Machine-learning estimates for known or invented materials:

Calculations on non-crystalline 70.1SiO$_2$·19.5Y$_2$O$_3$·10.4Ta$_2$O$_5$ with ML-r2SCAN meta-GGA (remark: a learned potential made the glass) yield a formation energy of -3.18 eV/atom.
Calculations on non-crystalline Si$_{0.92}$Ta$_{0.08}$O$_{1.063}$N$_{0.651}$ with ML-r2SCAN meta-GGA (remark: a learned potential made the glass) yield a formation energy of -2.08 eV/atom.
With ML-r2SCAN meta-GGA, we obtain for non-crystalline Si$_{0.73}$Sc$_{0.15}$Ti$_{0.12}$O$_{1.376}$N$_{0.366}$ (remark: a learned potential made the glass) a formation energy of -2.59 eV/atom.
Calculations on non-crystalline Ga$_{11}$Ge$_{25}$As$_{14}$Se$_{50}$ with ML-r2SCAN+D3 (remark: a learned potential made the glass) yield a formation energy of -0.21 eV/atom.
With ML-r2SCAN meta-GGA, we obtain for amorphous Si45Sc41Sr14 oxynitride with 6% N (remark: a learned potential made the glass) a formation energy of -3.19 eV/atom.
With ML-r2SCAN+D3, we obtain for non-crystalline Ga$_8$Si$_{27}$Se$_{15}$S$_{50}$ (remark: a learned potential made the glass) a formation energy of -0.55 eV/atom.
Calculations on amorphous La65Al35 oxide with ML-r2SCAN meta-GGA (remark: a learned potential made the glass) yield a formation energy of -3.42 eV/atom.
With ML-r2SCAN meta-GGA, we obtain for amorphous S69La31 oxide (remark: a learned potential made the glass) a formation energy of -2.60 eV/atom.
Calculations on amorphous Sb23As29Se39Si9 with ML-r2SCAN+D3 (remark: a learned potential made the glass) yield a formation energy of -0.10 eV/atom.
Calculations on amorphous As18Sb5Ge77 with ML-r2SCAN+D3 (remark: a learned potential made the glass) yield a formation energy of -0.07 eV/atom.
With ML-r2SCAN+D3, we obtain for non-crystalline Al$_4$Te$_{82}$Se$_{14}$ (remark: a learned potential made the glass) a formation energy of 0.06 eV/atom.
Calculations on non-crystalline 46.9Al$_2$O$_3$·30.1Ta$_2$O$_5$·23SiO$_2$ with ML-r2SCAN meta-GGA (remark: a learned potential made the glass) yield a formation energy of -3.02 eV/atom.
Calculations on amorphous Si62Ta35Sc3 oxide with ML-r2SCAN meta-GGA (remark: a learned potential made the glass) yield a formation energy of -2.95 eV/atom.
Calculations on non-crystalline Si$_{20}$Se$_{66}$S$_{14}$ with ML-r2SCAN+D3 (remark: a learned potential made the glass) yield a formation energy of -0.23 eV/atom.
With ML-r2SCAN meta-GGA, we obtain for amorphous Sr48Ta22Si15Al15 oxide (remark: a learned potential made the glass) a formation energy of -3.19 eV/atom.
Calculations on non-crystalline Ga$_8$Si$_9$Te$_{67}$Se$_{16}$ with ML-r2SCAN+D3 (remark: a learned potential made the glass) yield a formation energy of -0.06 eV/atom.
With ML-r2SCAN+D3, we obtain for non-crystalline Ge$_{25}$Si$_{15}$Te$_{40}$Se$_{20}$ (remark: a learned potential made the glass) a formation energy of -0.05 eV/atom.
Calculations on amorphous Sb86Sc14 oxynitride with 38% N with ML-r2SCAN meta-GGA (remark: a learned potential made the glass) yield a formation energy of -1.26 eV/atom.
With ML-r2SCAN meta-GGA, we obtain for non-crystalline Si$_{0.81}$Mg$_{0.19}$O$_{1.061}$N$_{0.499}$ (remark: a learned potential made the glass) a formation energy of -2.24 eV/atom.
With ML-r2SCAN+D3, we obtain for non-crystalline Ge$_{40}$As$_6$Se$_{11}$S$_{43}$ (remark: a learned potential made the glass) a formation energy of -0.18 eV/atom.
Calculations on amorphous As33Sb10Si15Te42 with ML-r2SCAN+D3 (remark: a learned potential made the glass) yield a formation energy of 0.07 eV/atom.
Calculations on non-crystalline Si$_{0.58}$Sr$_{0.33}$Ta$_{0.09}$O$_{1.29}$N$_{0.283}$ with ML-r2SCAN meta-GGA (remark: a learned potential made the glass) yield a formation energy of -2.71 eV/atom.
Calculations on non-crystalline 57MgO·21.2Al$_2$O$_3$·21.8SiO$_2$ with ML-r2SCAN meta-GGA (remark: a learned potential made the glass) yield a formation energy of -2.98 eV/atom.
With ML-r2SCAN+D3, we obtain for amorphous As27Te62Se11 (remark: a learned potential made the glass) a formation energy of 0.10 eV/atom.
Calculations on non-crystalline Si$_{0.67}$Y$_{0.33}$O$_{1.649}$N$_{0.124}$ with ML-r2SCAN meta-GGA (remark: a learned potential made the glass) yield a formation energy of -3.05 eV/atom.
With ML-r2SCAN meta-GGA, we obtain for non-crystalline 76.5GeO$_2$·23.5Sc$_2$O$_3$ (remark: a learned potential made the glass) a formation energy of -2.60 eV/atom.
With ML-r2SCAN+D3, we obtain for non-crystalline Ge$_{15}$Si$_{60}$S$_{25}$ (remark: a learned potential made the glass) a formation energy of -0.29 eV/atom.
Calculations on non-crystalline 37La$_2$O$_3$·52.1SiO$_2$·6.8TiO$_2$·4.1SrO with ML-r2SCAN meta-GGA (remark: a learned potential made the glass) yield a formation energy of -3.44 eV/atom.
With ML-r2SCAN meta-GGA, we obtain for non-crystalline 60.1MgO·24.3SiO$_2$·9.2Al$_2$O$_3$·6.4Ta$_2$O$_5$ (remark: a learned potential made the glass) a formation energy of -2.96 eV/atom.
With ML-r2SCAN meta-GGA, we obtain for non-crystalline Al$_{0.54}$Ge$_{0.27}$Y$_{0.19}$O$_{1.515}$N$_{0.08}$ (remark: a learned potential made the glass) a formation energy of -2.87 eV/atom.
Calculations on non-crystalline 34.1Al$_2$O$_3$·39.1SiO$_2$·10.9Sc$_2$O$_3$·15.9SrO with ML-r2SCAN meta-GGA (remark: a learned potential made the glass) yield a formation energy of -3.20 eV/atom.
Calculations on non-crystalline Ga$_8$Ge$_{27}$As$_{24}$Te$_5$S$_{36}$ with ML-r2SCAN+D3 (remark: a learned potential made the glass) yield a formation energy of -0.16 eV/atom.